Estimates, from a fitted model

ML-estimated thermal conductivity κ [W m⁻¹ K⁻¹]:
YbHo₄AlO₉ (ytterbium holmium aluminum oxide), 3.29
BiKCS₂F₃, 0.85
BaLa₂Se₄ (barium lanthanum selenide), 1.07
Nd₆MnSn₂S₁₄ (neodymium manganese tin sulfide), 0.95
Ni₂Na₃O₆Sb, 4.31
Tl₆Er₃LaSb₂S₁₂, 0.58
RbY₀.₅Tl₀.₅F₄ (rubidium yttrium thallium fluoride), 1.26
Sr(CoP2)2, 9.1
ZnSnP₁.₇As₀.₃ [I4̄2d, #122], 3.74
Zn₂GeTe₄, 2.20
AgLuSeO, 1.52
Na5GeP3, 1.81
V₇Cu₀.₉₉Fe₀.₀₁ intermetallic, 17.0
Cs₂₄Al₃Sb₁₁ (cesium aluminum antimonide), 0.397
GdSr₄B₃O₁₀, 1.53
NaDyTe₂ (sodium dysprosium telluride), 1.67
Lu₂Yb₂Cr₂Si₆O₂₁, 4.76
TbB₁.₉₄Ga₀.₀₆, 29.4
Sr2CaSbAs, 1.21
Cs₃NbS₁.₃Se₂.₇, 0.60
Mg₀.₂₆Ni₀.₇₄O (magnesium nickel oxide), 17.1
Cu₃Ge₂S₆, 1.91
HfCoAs (hafnium cobalt arsenide), 6.3
MgCr2Te4, 2.23